Predictions of a model fitted to DFT for materials that may not exist (not calculations):

Q: What does ML-r2SCAN+rVV10 give for amorphous W71Y16P13 oxide (remark: a learned potential made the glass)?
A: The formation energy is -2.47 eV/atom.

Q: What does ML-r²SCAN give for V3Se5 (P-1)?
A: The plasma frequency is 0.67 eV.

Q: What does ML-r²SCAN give for a neutral S vacancy defect (Vac_{S}) in Cu3AuS2 (P1) (S-rich)?
A: The formation energy is 1.91 eV.

Task: estimate the ML model of the study of adsorption in HSE06+D4 (starting from r2SCAN's structures) result for a (101) slab of Ni3ZnO (P-4m2).
Answer: adsorption energy of H2O by HSE06+D4 -0.75 eV